Surrogate-model predictions

When Ta₅N₆(0001) on SrSn(010) is calculated with estimated r²SCAN+rVV10, the W_sep is 1.9 J/m².
We ran estimated r²SCAN+rVV10 on Cr₂AlC(0001) on YCo₅(0001) and found that its W_sep is 5.3 J/m².
We ran estimated r²SCAN+rVV10 on Fe(110) on MgAg(100) and found that its W_sep is 2.8 J/m².
When LiPb(10-11) on CaCN₂(01-12) is calculated with estimated r²SCAN+rVV10 (remark: this method failed a lab check: work of separation), the W_sep is 0.9 J/m².
We ran estimated r²SCAN+rVV10 on δ-NbN(100) on Ti₃SiC₂(0001) and found that its W_sep is 3.6 J/m².
We ran estimated r²SCAN+rVV10 on Y₂BiO₂(001) on YScO₃(100) (remark: this method failed a lab check: work of separation) and found that its W_sep is 1.7 J/m².
When the Pt(001)/Ti₂N(111) interface is calculated with estimated r²SCAN+rVV10 (remark: this method has passed no lab check, and failed one on pairs that react), the W_sep is 4.5 J/m².
When Cu₂ZnGeS₄(001) on TmOI(001) is calculated with estimated r²SCAN+rVV10, the W_sep is 0.4 J/m².
We ran estimated r²SCAN+rVV10 on Co₂B(211) on tetragonal ZrO₂(100) (remark: this method failed a lab check: work of separation) and found that its W_sep is 1.5 J/m².
We ran estimated r²SCAN+rVV10 on Y₂BiO₂(101) on LiTl(110) and found that its W_sep is 1 J/m².
When the V(110)/NbO(110) interface is calculated with estimated r²SCAN+rVV10 (remark: this method has passed no lab check, and failed one on pairs that react), the W_sep is 4.1 J/m².
We ran estimated r²SCAN+rVV10 on I-42m Cu2ZnSiTe4(001) on Imma Zn2SnO4(001) [spinel (100)] and found that its W_sep is 1 J/m².